# Learned estimates of DFT results

Formula  Functional  Remark  Mass per unit volume [g/cm³]
glassy La₀.₃₉Ti₀.₃₇Ta₀.₂₄O₁.₉₂₅  ML-r2SCAN+rVV10  a learned potential made the glass  6.04
glassy Se₃₆Si₄₉Ta₁₅  ML-r2SCAN+rVV10  a learned potential made the glass  4.77
melt-quenched amorphous Fe₃₂Ni₅₄Zr₁₄  ML-r²SCAN  a learned potential made the glass  8.19
glassy Ge₂₁S₇₂Te₇  ML-r2SCAN+rVV10  a learned potential made the glass  2.74
glassy Si₀.₇₅W₀.₂₅O₂.₂₅  ML-r2SCAN+rVV10  a learned potential made the glass  3.28
glassy W₀.₉₂P₀.₀₈O₂.₉₆  ML-r2SCAN+rVV10  a learned potential made the glass  5.14
amorphous Te51Al45Nb4 oxide  ML-r2SCAN+rVV10  a learned potential made the glass  4.60
amorphous As39Ga54Se7  ML-r2SCAN+rVV10  a learned potential made the glass  5.23
glassy In₀.₅₁Zn₀.₂₁W₀.₂Sn₀.₀₈O₁.₇₃₅  ML-r2SCAN+rVV10  a learned potential made the glass  6.76
amorphous Ge45Ca29Si18Nb8 oxide  ML-r2SCAN+rVV10  a learned potential made the glass  3.68
amorphous Ni61Si39 oxide  ML-r2SCAN+rVV10  a learned potential made the glass  3.83
glassy Ge₀.₆₄Y₀.₃₆O₁.₈₂  ML-r2SCAN+rVV10  a learned potential made the glass  4.72
glassy Hf₀.₆₂Al₀.₁₉Zr₀.₁₅La₀.₀₄O₁.₈₈₅  ML-r2SCAN+rVV10  a learned potential made the glass  7.81
melt-quenched amorphous Co₇₉Si₂₁  ML-r²SCAN  a learned potential made the glass  7.97
glassy Hf₀.₈₄Mg₀.₁₆OxNy (N/(N+O) = 0.82)  ML-r2SCAN+rVV10  a learned potential made the glass  9.51
glassy Nb₀.₆₅Al₀.₃₅O₂.₁₅  ML-r2SCAN+rVV10  a learned potential made the glass  4.04